Estimates for ideal, clean interfaces

ML-predicted r2SCAN+rVV10 gives a HfW2 (100)/CoAsS (100) junction (remark: this method failed a lab check: work of separation) a work of separation of 4.27 J/m².
ML-predicted r2SCAN+rVV10 predicts that Pm-3m TmAu(100) on Fm-3m Ca(111) has a work of separation of 2.19 J/m².
ML-predicted r2SCAN+rVV10 gives Bi(0001) on Cu2O(111) (cuprite structure) (remark: this method failed a lab check: a work of adhesion's change between two substrates) a work of separation of 0.84 J/m².
ML-predicted r2SCAN+rVV10 gives I41/a CaZnF4(112) on R-3c MgCO3(10-14) a work of separation of 0.86 J/m².